All values below are estimates from a machine-learned model of what the named method would give, not calculations or measurements. Some random noise has been added.

The work of separation (relaxed, with the impurity staying on whichever surface gives the lower energy) obtained with ML-predicted r²SCAN for Cd(0001) on HfC(001) with 8.4 atoms of hydrogen per square nanometre where the two meet (remark: not checked against measurements) is 0.29 J m⁻².
For reference, the ML-predicted r2SCAN+rVV10 relaxed work of adhesion for the TiAl(101)/CaZrO3(001) interface with 2.2 atoms/nm² of fluorine (remark: this method failed a lab check: a work of adhesion's change between two substrates) is about 1.8 J m⁻².
For Tl(0001) in contact with Pd2Si(0001) across an interface containing 8.3 atoms of boron per square nanometre (remark: not checked against measurements), the ML-predicted r²SCAN work of adhesion (energy per area to part the interface into relaxed surfaces, leaving the impurity where the energy is lower) is 1.1 J m⁻².
We consider Pt(001) in contact with Pd-terminated PdCoO2(0001) across an interface containing nitrogen at a dose of 6.1e14 cm^-2 (remark: this method has passed no lab check, and failed one on pairs that react), for which the ML-predicted r2SCAN+rVV10 relaxed separation energy per unit area is 3.54 J m⁻².
What does ML-predicted r2SCAN+rVV10 give for the relaxed adhesion energy (work per area to split the interface, minimized over which surface keeps the impurity) of Au(111) deposited over an amount of sulfur equivalent to 0.83 ML on YVO4(100) (remark: this method failed a lab check: a work of adhesion's change between two substrates)? 0.3 J m⁻².
Property: film-substrate work of separation (including relaxation, with the impurity remaining on the surface where it is more stable); system: the Be(0001)/KBr(110) junction incorporating chromium at a dose of 2.8e14 cm^-2 (remark: this method failed a lab check: a work of adhesion's change between two substrates); ML-predicted r2SCAN+rVV10 value: 0.7 J m⁻².
The value we adopt for the ML-predicted r2SCAN+rVV10 film-substrate work of separation (including relaxation, with the impurity remaining on the surface where it is more stable) of the Ta(110)-on-Ti-terminated Ti2AlN(0001) interface carrying 6.5 manganese atoms per square nanometre (remark: this method has passed no lab check, and failed one on pairs that react) is about 4.64 J m⁻².
